Task: estimate the ML-r2SCAN+rVV10 result for melt-quenched amorphous As₃₈Ge₁₆S₂₅Se₂₁ (remark: a learned potential made the glass).
Answer: E 19.6 GPa